Mg9Ga6FeCu6Si2 [Pm, #6] was studied in ML-r²SCAN, where its minimum unscreened plasma energy over polarizations equals 2.9 eV. Within ML-r²SCAN, Mg8Fe4Co8Si3 [Pm, #6] is found to have a minimum unscreened plasma energy over polarizations of 2.1 eV.